# ML estimates

ML-HSE06 run on ScGa(TaO4)2 (C2/m, #12), V_O^×, under oxygen-rich conditions finished: formation energy E_f = 5.51 eV
ML-r²SCAN run on Ge3MoN4 (P-3m1, #164), V_N^×, under nitrogen-rich conditions finished: formation energy E_f = 1.80 eV
ML-r²SCAN run on NbPd3 (Im-3m), neutral Pd vacancy, Pd-rich finished: formation energy E_f = 1.66 eV
ML-r²SCAN run on SrSc3Ni8Ga4 (Pm-3m), neutral Ga vacancy, Ga-rich finished: formation energy E_f = 2.32 eV
ML-r²SCAN run on BeSiP2 (Pca21, #29), V_Si^×, under silicon-rich conditions finished: formation energy E_f = 3.52 eV
ML-r²SCAN run on MnFe4B2S (I4/mcm, #140), V_Mn^×, under manganese-rich conditions finished: formation energy E_f = 1.29 eV
ML-r²SCAN run on ZnAuGaS3 (Cm, #8), V_S^×, under sulfur-rich conditions finished: formation energy E_f = 1.59 eV
ML-r²SCAN run on Hf3GaB3 (Cmcm, #63), V_Ga^×, under gallium-rich conditions finished: formation energy E_f = 2.36 eV
ML-HSE06+D3 run on RbKZrTe3 (C2/m, #12), V_Te^×, under tellurium-rich conditions finished: formation energy E_f = 3.27 eV
ML-r²SCAN run on Ta3CoB5 (P-62m), neutral Ta vacancy, Ta-rich finished: formation energy E_f = 2.48 eV
ML-r²SCAN run on Ce2Er6Te3S9 (R3m, #160), V_Er^×, under erbium-rich conditions finished: formation energy E_f = 5.14 eV
ML-r²SCAN run on WPt6Cu5 (Cmmm), neutral Cu vacancy, Cu-rich finished: formation energy E_f = 1.03 eV
ML-r²SCAN run on Li8MgNi (P4mm, #99), V_Li^×, under lithium-rich conditions finished: formation energy E_f = 0.40 eV
ML-r²SCAN run on CaCu3Te4P12 (Im-3, #204), V_P^×, under phosphorus-rich conditions finished: formation energy E_f = 0.20 eV
ML-r²SCAN+rVV10 run on YSnS (Pnma, #62), V_Sn^×, under tin-rich conditions finished: formation energy E_f = 0.59 eV
ML-r²SCAN run on KLiMgTe2 (I-4m2, #119), V_K^×, under potassium-rich conditions finished: formation energy E_f = 3.36 eV